Surrogate-model predictions

Compound & Symmetry & System & Method & Binding energy (positive if they attract) (Re_Hf(-3) + Sc_Hf(-1) → Re_Hf–Sc_Hf(-4)) [eV] \\
\hline
HfO2 & Pca2_1 & Hf-site Re adjacent to Hf-site Sc & surrogate HSE06 & -0.29 \\